Neural-network predictions for known or invented materials (not first-principles results):

orthorhombic CdGeAsP (I212121), O at the P position, in the growth regime where the defect forms most readily by ML-r²SCAN with HSE06 band edges (remark: further charges may be stable) → formation energy with Fermi level in mid gap 1.9 eV